Co4CuNiTe8 (F-43m)
functional: ML-r2SCAN meta-GGA
absorption of a small sphere in water (700 to 1350 nm): 6.28 μm²/μm³

CaMg4Cu2 (Cmmm)
functional: ML-r2SCAN meta-GGA
absorption of a small sphere in water (700 to 1350 nm): 2.26 μm²/μm³